formula, functional, V_CPD [eV]
hexagonal NbGe2(10-10) on cubic Ni3Si(100), ML-r2SCAN+rVV10, -1.0
"Fm-3m TaN(100) on P4/nmm Ta2Se(001), fit 2", ML-r2SCAN+rVV10, -0.6
cubic YNi2(100) on hexagonal ZrB2(10-11), ML-r2SCAN+rVV10, -0.3
Fd-3m TiW(100) [bcc (100)] on P63/mmc Ru(0001), ML-r2SCAN+rVV10, -1.3
"P213 RhSi(100) on Pm-3m NbRh3(100), fit 2", ML-r2SCAN+rVV10, -0.1
orthorhombic ZrSi2(010) on orthorhombic ZrSi(010), ML-r2SCAN+rVV10, 0.0
cubic YPd3(100) on cubic CoS2(100), ML-r2SCAN+rVV10, -0.2
trigonal Ta2C(01-11) on hexagonal Ru(0001), ML-r2SCAN+rVV10, -0.6
cubic TaC(100) on cubic NbRh3(111), ML-r2SCAN+rVV10, -1.4
trigonal Ti2O(0001) on tetragonal W5Si3(100), ML-r2SCAN+rVV10, 0.3
"tetragonal TiAl3(112) on orthorhombic HfSi2(010), coincidence cell 2", ML-r2SCAN+rVV10, -0.7
Pnma NiGe(001) on Cmcm ZrSi2(001), ML-r2SCAN+rVV10, 0.1
rhombohedral Y2C(0001) on tetragonal Ti2N(110), ML-r2SCAN+rVV10, 0.4
orthorhombic FeAl3Si2(001) on tetragonal MoSi2(110), ML-r2SCAN+rVV10, 0.5
W(110) (Im-3m) on cubic LaS(100), ML-r2SCAN+rVV10, 2.9
cubic NdZn(111) on cubic TaN(100), ML-r2SCAN+rVV10, 0.3
tetragonal TiGa3(112) on cubic PdGa(100), ML-r2SCAN+rVV10, -0.3
cubic TiRu(110) on monoclinic NbSb2(20-1), ML-r2SCAN+rVV10, -0.2
I4/m Nb4N5(100) on Fd-3m TiW(100) [bcc (100)], ML-r2SCAN+rVV10, -0.3
monoclinic Ni3Sn4(100) on cubic TiN(100), ML-r2SCAN+rVV10, 1.4
hexagonal YCo5(0001) on orthorhombic Pd3B(010), ML-r2SCAN+rVV10, -0.1
orthorhombic Pd3B(010) on trigonal PtTe2(0001), ML-r2SCAN+rVV10, 0.0
hexagonal ThIr5(0001) on tetragonal SrNb4O6(001), ML-r2SCAN+rVV10, 2.6
R-3m PdCoO2(0001) on I4/mmm HfH2(101), ML-r2SCAN+rVV10, 0.8
"monoclinic MoTe2(001) on rhombohedral Pd20Te7(11-20), coincidence cell 2", ML-r2SCAN+rVV10, 0.0
hexagonal TaS2(0001) on cubic FeNi3(111), ML-r2SCAN+rVV10, 1.0
Fm-3m Au(111) on P4/mmm MnIr(112), ML-r2SCAN+rVV10, 0.9
cubic Na(110) on orthorhombic Cr3C(001), ML-r2SCAN+rVV10, -1.7
cubic LaZn(110) on cubic Ag(100), ML-r2SCAN+rVV10, -1.1
hexagonal Pt2Ge(10-10) on tetragonal Zr2Si(001), ML-r2SCAN+rVV10, 1.0
cubic HfN(100) on TiSi2(001) (Fddd), ML-r2SCAN+rVV10, -1.4
Pm-3m LaMg(110) on Pnma ZrGe(001), ML-r2SCAN+rVV10, -0.4